Predictions of a model fitted to DFT for real and hypothetical materials (not calculations).

We ran ML-r²SCAN with hybrid band edges on the a-Al0.6B0.4O1.5/In2AsP interface (remark: a learned potential made the glass; this method failed a lab check) and found that its conduction band offset Ec(Al0.6B0.4O1.5) − Ec(In2AsP) is 4.1 eV.
When the a-Nb0.7B0.3O2.2/1L-MoS2 interface is calculated with ML-r²SCAN with hybrid band edges (remark: a learned potential made the glass; this method failed a lab check), the conduction band offset Ec(Nb0.7B0.3O2.2) − Ec(MoS2) is 0.5 eV.
When amorphous Co0.9Zr0.1O1.1 on GaN is calculated with ML-r²SCAN with hybrid band edges (remark: a learned potential made the glass; this method failed a lab check), the conduction band offset Ec(Co0.9Zr0.1O1.1) − Ec(GaN) is 1.0 eV.
When the a-Si0.7Al0.3O1.85/GaAs interface is calculated with ML-r²SCAN with hybrid band edges (remark: a learned potential made the glass; this method failed a lab check), the conduction band offset Ec(Si0.7Al0.3O1.85) − Ec(GaAs) is 3.7 eV.
When the a-Si0.9Ta0.1O1.76N0.2/AlGaAs2 interface is calculated with ML-r²SCAN with hybrid band edges (remark: a learned potential made the glass; this method failed a lab check), the conduction band offset Ec(Si0.9Ta0.1O1.76N0.2) − Ec(AlGaAs2) is 2.1 eV.
When amorphous Al0.8Hf0.2O1.37N0.15 on 4H-SiC is calculated with ML-r²SCAN with hybrid band edges (remark: a learned potential made the glass; this method failed a lab check), the conduction band offset Ec(Al0.8Hf0.2O1.37N0.15) − Ec(4H-SiC) is 1.0 eV.
When the a-Y0.9Pb0.1O1.55/GaN interface is calculated with ML-r²SCAN with hybrid band edges (remark: a learned potential made the glass; this method failed a lab check), the conduction band offset Ec(Y0.9Pb0.1O1.55) − Ec(GaN) is 1.0 eV.
When the a-Si0.8Ho0.2O1.9/GaN interface is calculated with ML-r²SCAN with hybrid band edges (remark: a learned potential made the glass; this method failed a lab check; 4f levels left out), the conduction band offset Ec(Si0.8Ho0.2O1.9) − Ec(GaN) is 3.5 eV.
We ran ML-r²SCAN with hybrid band edges on the a-Si0.8Dy0.2O1.9/GaN interface (remark: a learned potential made the glass; this method failed a lab check; 4f levels left out) and found that its conduction band offset Ec(Si0.8Dy0.2O1.9) − Ec(GaN) is 3.5 eV.
When amorphous Y0.6Ti0.4O1.7 on monolayer WSe2 is calculated with ML-r²SCAN with hybrid band edges (remark: a learned potential made the glass; this method failed a lab check), the conduction band offset Ec(Y0.6Ti0.4O1.7) − Ec(WSe2) is 1.7 eV.
When the a-ScYO3/AlGaAs2 interface is calculated with ML-r²SCAN with hybrid band edges (remark: a learned potential made the glass; this method failed a lab check), the conduction band offset Ec(ScYO3) − Ec(AlGaAs2) is 1.3 eV.
We ran ML-r²SCAN with hybrid band edges on the a-AuNdO3/Si interface (remark: a learned potential made the glass; this method failed a lab check; 4f levels left out) and found that its conduction band offset Ec(AuNdO3) − Ec(Si) is 0.8 eV.
We ran ML-r²SCAN with hybrid band edges on the a-Nd0.6Sc0.4O1.29N0.14/4H-SiC interface (remark: a learned potential made the glass; this method failed a lab check; 4f levels left out) and found that its conduction band offset Ec(Nd0.6Sc0.4O1.29N0.14) − Ec(4H-SiC) is 0.1 eV.
When amorphous Al0.6P0.4O1.16N0.5 on 4H-SiC is calculated with ML-r²SCAN with hybrid band edges (remark: a learned potential made the glass; this method failed a lab check), the conduction band offset Ec(Al0.6P0.4O1.16N0.5) − Ec(4H-SiC) is 1.9 eV.
We ran ML-r²SCAN with hybrid band edges on the a-Al0.7Nb0.3O1.8/4H-SiC interface (remark: a learned potential made the glass; this method failed a lab check) and found that its conduction band offset Ec(Al0.7Nb0.3O1.8) − Ec(4H-SiC) is 0.3 eV.
We ran ML-r²SCAN with hybrid band edges on the a-B0.7Sr0.3O1.35/GaN interface (remark: a learned potential made the glass; this method failed a lab check) and found that its conduction band offset Ec(B0.7Sr0.3O1.35) − Ec(GaN) is 3.1 eV.
We ran ML-r²SCAN with hybrid band edges on the a-Tb0.8Ta0.2O1.7/Ge interface (remark: a learned potential made the glass; this method failed a lab check; 4f levels left out) and found that its conduction band offset Ec(Tb0.8Ta0.2O1.7) − Ec(Ge) is 2.6 eV.
We ran ML-r²SCAN with hybrid band edges on the a-Zn0.9Zr0.1O1.1/GaN interface (remark: a learned potential made the glass; this method failed a lab check) and found that its conduction band offset Ec(Zn0.9Zr0.1O1.1) − Ec(GaN) is -0.4 eV.
We ran ML-r²SCAN with hybrid band edges on the a-Ba0.6Ge0.4O1.02N0.25/4H-SiC interface (remark: a learned potential made the glass; this method failed a lab check) and found that its conduction band offset Ec(Ba0.6Ge0.4O1.02N0.25) − Ec(4H-SiC) is -0.1 eV.
When the a-Ba2Nb2O7/Si interface is calculated with ML-r²SCAN with hybrid band edges (remark: a learned potential made the glass; this method failed a lab check), the conduction band offset Ec(Ba2Nb2O7) − Ec(Si) is 1.1 eV.
We ran ML-r²SCAN with hybrid band edges on amorphous Si0.6Al0.4N1.2 on 4H-SiC (remark: a learned potential made the glass; this method failed a lab check) and found that its conduction band offset Ec(Si0.6Al0.4N1.2) − Ec(4H-SiC) is 1.0 eV.
When amorphous Al0.5Y0.5O0.6N0.6 on GaN is calculated with ML-r²SCAN with hybrid band edges (remark: a learned potential made the glass; this method failed a lab check), the conduction band offset Ec(Al0.5Y0.5O0.6N0.6) − Ec(GaN) is 1.1 eV.
When the a-TaYO4/4H-SiC interface is calculated with ML-r²SCAN with hybrid band edges (remark: a learned potential made the glass; this method failed a lab check), the conduction band offset Ec(TaYO4) − Ec(4H-SiC) is 0.3 eV.
We ran ML-r²SCAN with hybrid band edges on the a-Hf0.6Sn0.4O2/1L-WSe2 interface (remark: a learned potential made the glass; this method failed a lab check) and found that its conduction band offset Ec(Hf0.6Sn0.4O2) − Ec(WSe2) is -0.2 eV.
When the a-Al0.5Ta0.5O1.71N0.19/InGaAs2 interface is calculated with ML-r²SCAN with hybrid band edges (remark: a learned potential made the glass; this method failed a lab check), the conduction band offset Ec(Al0.5Ta0.5O1.71N0.19) − Ec(InGaAs2) is 2.3 eV.
We ran ML-r²SCAN with hybrid band edges on amorphous Mg0.7La0.3O1.15 on 3C-SiC (remark: a learned potential made the glass; this method failed a lab check) and found that its conduction band offset Ec(Mg0.7La0.3O1.15) − Ec(3C-SiC) is 2.8 eV.
We ran ML-r²SCAN with hybrid band edges on the a-Al0.9Mg0.1O1.45/GaAs interface (remark: a learned potential made the glass; this method failed a lab check) and found that its conduction band offset Ec(Al0.9Mg0.1O1.45) − Ec(GaAs) is 2.2 eV.
We ran ML-r²SCAN with hybrid band edges on the a-B0.6Ta0.4O1.9/4H-SiC interface (remark: a learned potential made the glass; this method failed a lab check) and found that its conduction band offset Ec(B0.6Ta0.4O1.9) − Ec(4H-SiC) is 0.9 eV.
When the a-Nd0.7Dy0.3O1.5/SiGe interface is calculated with ML-r²SCAN with hybrid band edges (remark: a learned potential made the glass; this method failed a lab check; 4f levels left out), the conduction band offset Ec(Nd0.7Dy0.3O1.5) − Ec(SiGe) is 1.9 eV.
We ran ML-r²SCAN with hybrid band edges on the a-Mg2Ta2O7/1L-WSe2 interface (remark: a learned potential made the glass; this method failed a lab check) and found that its conduction band offset Ec(Mg2Ta2O7) − Ec(WSe2) is 1.4 eV.
When the a-NbTaO5/4H-SiC interface is calculated with ML-r²SCAN with hybrid band edges (remark: a learned potential made the glass; this method failed a lab check), the conduction band offset Ec(NbTaO5) − Ec(4H-SiC) is 0.0 eV.
We ran ML-r²SCAN with hybrid band edges on the a-In0.6Ga0.4O1.5/GaN interface (remark: a learned potential made the glass; this method failed a lab check) and found that its conduction band offset Ec(In0.6Ga0.4O1.5) − Ec(GaN) is -1.2 eV.